Predictions of a model fitted to DFT for materials that may not exist (not calculations).

With ML-DFT (r2SCAN), we obtain for Au11BiAl2La5 (C2/m, #12) a cohesive energy Ec of 4.30 eV/atom.
Calculations on ordered Rb0.5K0.5F (R-3m, #166) with ML-r2SCAN shifted to the HSE06 gap yield a refractive index n (λ → ∞) of 1.403.